Learned estimates of DFT results for materials that may not exist (not simulated directly):

ML-LDA predicts that TiSiTe in P-3m1, #164 has a shear modulus of 32 GPa.